Estimates from a network trained on simulations for possibly hypothetical materials (not calculations)

[ML-DFT (r2SCAN)] ZrSrPd2 (Amm2): interband ε2 (1.25 eV) = 21.6
[ML-DFT (r2SCAN)] Nb2C (Cmcm): interband ε2 (1.25 eV) = 31.2
[ML-DFT (r2SCAN)] V2Fe5Zr (I4/mmm): interband ε2 (1.25 eV) = 29.8
[ML-DFT (r2SCAN)] Ca6GaIn (P4/mmm): interband ε2 (1.25 eV) = 23.8
[ML-DFT (r2SCAN)] Mg14ZnV (P-6m2): interband ε2 (1.25 eV) = 54.0
[ML-DFT (r2SCAN)] Ti6CoNi5 (C2/m): interband ε2 (1.25 eV) = 27.8
[ML-DFT (r2SCAN)] La3Au3Cu8 (Immm): interband ε2 (1.25 eV) = 31.7
[ML-DFT (r2SCAN)] YNiIn4 (Cmcm): interband ε2 (1.25 eV) = 35.7